At the ML-r²SCAN level, NiCo2La5 (I4/mcm) shows a plasma frequency along the direction where it is highest of 2.46 eV.

According to ML-r²SCAN, Al4Sc4Se11 (Pm) has a thin-film piezo coefficient e31f (max.) of 0.203 C m⁻².

At the ML-r²SCAN level, Tl2Al2O3F2 (C2/m) shows a maximum polar LO phonon wavenumber of 870 cm-1.

According to ML-r2SCAN+rVV10, ThIr5(0001) [P6/mmm] with a Ti5Si3(0001) [P63/mcm] overlayer has a shortest interfacial contact distance of 2.34 Å.

At the ML-r²SCAN level, SrCaS2O8 (P-3m1) shows a 12 component of the elastic stiffness tensor in Voigt notation of 48 GPa.

At the ML-r2SCAN+rVV10 with HSE06 band edges level, IrO2(100) [P42/mnm]/TiPtGe(110) [F-43m], fit 2 (remark: this method failed a lab check) shows a hole barrier height of 0.39 eV.

According to ML-r²SCAN, WNbTaTi (F-43m) has a B/G of 3.53.

At the ML-r²SCAN level, La3GeO2P3 (Fmm2) shows a maximum longitudinal piezoelectric coefficient e33* of 0.71 C m⁻².

At the ML-r²SCAN level, Zn9Pt2Ga (R-3m) shows a minimum plasma frequency of 4.46 eV.

At the ML-r2SCAN+rVV10 level, Cs3Li2Br2Cl3 (I4/mmm) shows an ab-plane hole mass of 2.32 m₀.

According to ML-r2SCAN+rVV10, PaTl8O6 (R-3) has an interband ε2 at 1 eV of 4.48.

According to ML-r2SCAN+rVV10, SnSeO4 (P-421m) has a mean phonon frequency of 371 cm-1.